Machine-learning estimates, not calculations

With ML-estimated HSE06, we obtain for the Ga-Cl pair (Ga_Mo–Cl_i) in 2H-MoS2 (space group P63/mmc, hexagonal) a complex binding energy (> 0 is attractive) for Ga_Mo (q = -2) + Cl_i (q = 0) → (Ga_Mo-Cl_i) (q = -2) of 1.54 eV.
Calculations on the Br-Li pair (Br_O–Li_Hf) in monoclinic ordered Hf0.5Zr0.5O2 (space group Pc, monoclinic) (ordered alloy structure) with ML-HSE06 yield a complex binding energy (> 0 is attractive) for Br_O (q = +1) + Li_Hf (q = -3) → (Br_O-Li_Hf) (q = -2) of 1.81 eV.
Calculations on P on O's site next to Y on Hf's site in HfSiO4 (space group I41/amd) with ML-HSE06 yield a complex binding energy (> 0 is attractive) for neutral defects of 2.89 eV.
With estimated HSE06, we obtain for the Li-Li pair (Li_i–Li_i) in B4 ZnO a complex binding energy (> 0 is attractive) for neutral defects of -0.32 eV.
With surrogate HSE06, we obtain for Y on Si's site next to interstitial F in alpha-quartz SiO2 (space group P3221) a complex binding energy (> 0 is attractive) for Y_Si (q = -1) + F_i (q = -1) → (Y_Si-F_i) (q = -2) of -0.19 eV.
With surrogate HSE06, we obtain for Sn on Zn's site next to interstitial F in zinc-blende ZnS (space group F-43m) a complex binding energy (> 0 is attractive) for neutral defects of 2.06 eV.
Calculations on the Co-H pair (Co_i–H_i) in ferroelectric orthorhombic HfO2 with ML-predicted HSE06 yield a complex binding energy (> 0 is attractive) for Fermi level at the host's own trapped hole's level of -0.36 eV.
With ML-estimated HSE06, we obtain for the O-Zr pair (O_N–Zr_Si) in β-Si3N4 (space group P63/m, hexagonal) a complex binding energy (> 0 is attractive) for Fermi level at the valence band maximum of 0.71 eV.
Calculations on the B-N pair (B_Si–N_i) in 4H-SiC with ML-HSE06 yield a complex binding energy (> 0 is attractive) for B_Si (q = -1) + N_i (q = 0) → (B_Si-N_i) (q = -1) of 1.17 eV.
With ML-predicted HSE06, we obtain for the Mg-Mn pair (Mg_Ga–Mn_i) in 3C-GaP a complex binding energy (> 0 is attractive) for neutral defects of 1.95 eV.
Calculations on the Lu-Si pair (Lu_Ga–Si_N) in alpha-GaN with ML-estimated HSE06 yield a complex binding energy (> 0 is attractive) for Lu_Ga (q = 0) + Si_N (q = +1) → (Lu_Ga-Si_N) (q = +1) of -0.01 eV.
With ML-predicted HSE06, we obtain for Sn on Ga's site next to interstitial Cr in beta-Ga2O3 (space group C2/m) a complex binding energy (> 0 is attractive) for Sn_Ga (q = +1) + Cr_i (q = 0) → (Sn_Ga-Cr_i) (q = +1) of 0.07 eV.
With ML-predicted HSE06, we obtain for a vacancy of Ga next to interstitial N in zinc-blende GaSb (space group F-43m) a complex binding energy (> 0 is attractive) for V_Ga (q = -1) + N_i (q = +1) → (V_Ga-N_i) (q = 0) of 1.21 eV.
Calculations on B on Ge's site next to Be on Ge's site in diamond-cubic Ge (space group Fd-3m) with ML-HSE06 yield a complex binding energy (> 0 is attractive) for B_Ge (q = -1) + Be_Ge (q = -2) → (B_Ge-Be_Ge) (q = -3) of -0.87 eV.
With surrogate HSE06, we obtain for the P-Ti pair (P_Zr–Ti_Zr) in monoclinic ZrO2 (space group P21/c, monoclinic) a complex binding energy (> 0 is attractive) for P_Zr (q = +2) + Ti_Zr (q = 0) → (P_Zr-Ti_Zr) (q = +2) of 0.43 eV.
With ML-HSE06, we obtain for the Ga-Fe pair (Ga_B–Fe_i) in hexagonal BN a complex binding energy (> 0 is attractive) for Ga_B (q = 0) + Fe_i (q = +2) → (Ga_B-Fe_i) (q = +2) of 0.58 eV.
With ML-HSE06, we obtain for the Be-H pair (Be_Ti–H_i) in rutile TiO2 a complex binding energy (> 0 is attractive) for Be_Ti (q = -2) + H_i (q = 0) → (Be_Ti-H_i) (q = -2) of 0.29 eV.
With ML-estimated HSE06, we obtain for Ca on Si's site next to interstitial Li in ZrSiO4 (space group I41/amd) a complex binding energy (> 0 is attractive) for Ca_Si (q = +1) + Li_i (q = +1) → (Ca_Si-Li_i) (q = +2) of 0.35 eV.
Calculations on the Si-K pair (Si_Sn–K_i) in romarchite (SnO) with ML-estimated HSE06 yield a complex binding energy (> 0 is attractive) for Fermi level at the conduction band minimum of 0.24 eV.
With ML-estimated HSE06, we obtain for the As-N pair (As_N–N_Al) in wurtzite AlN a complex binding energy (> 0 is attractive) for As_N (q = 0) + N_Al (q = -3) → (As_N-N_Al) (q = -3) of 2.54 eV.
Calculations on Sn on La's site next to interstitial H in rhombohedral LaAlO3 (space group R-3c) with ML-predicted HSE06 yield a complex binding energy (> 0 is attractive) for Sn_La (q = +1) + H_i (q = +1) → (Sn_La-H_i) (q = +2) of 0.43 eV.
Calculations on the Y-F pair (Y_Si–F_i) in diamond cubic Si (space group Fd-3m, cubic) with estimated HSE06 yield a complex binding energy (> 0 is attractive) for Y_Si (q = -1) + F_i (q = +1) → (Y_Si-F_i) (q = 0) of 1.29 eV.
With surrogate HSE06, we obtain for Zn on Al's site next to interstitial Cl in alpha-Al2O3 (space group R-3c) a complex binding energy (> 0 is attractive) for Zn_Al (q = +1) + Cl_i (q = +2) → (Zn_Al-Cl_i) (q = +3) of 0.18 eV.
Calculations on interstitial H next to interstitial Mn in Cu2O (space group Pn-3m) with surrogate HSE06 yield a complex binding energy (> 0 is attractive) for H_i (q = 0) + Mn_i (q = +2) → (H_i-Mn_i) (q = +2) of 0.57 eV.
Calculations on the Sc-O pair (Sc_Y–O_i) in cubic Y2O3 with ML-predicted HSE06 yield a complex binding energy (> 0 is attractive) for Sc_Y (q = 0) + O_i (q = +1) → (Sc_Y-O_i) (q = +1) of 0.31 eV.
Calculations on the Mg-vacancy pair (Mg_Ga–V_Ga) in CuAu-type In0.5Ga0.5As (ordered alloy structure) with ML-predicted HSE06 yield a complex binding energy (> 0 is attractive) for neutral defects of 0.32 eV.
Calculations on the Al-F pair (Al_C–F_C) in cubic diamond (C) with surrogate HSE06 yield a complex binding energy (> 0 is attractive) for Al_C (q = -1) + F_C (q = -2) → (Al_C-F_C) (q = -3) of 2.92 eV.